Estimated by a model fitted to DFT

estimated r2SCAN+rVV10 predicts that a Cu₃Au (110)/NdAlO₃ (10-14) stack (remark: this method failed a lab check: work of separation) has a work of separation of 1.35 J/m².
estimated r2SCAN+rVV10 predicts that I4/mcm Fe2B(211) on P-3m1 TiTe2(0001) has a work of separation of 1.02 J/m².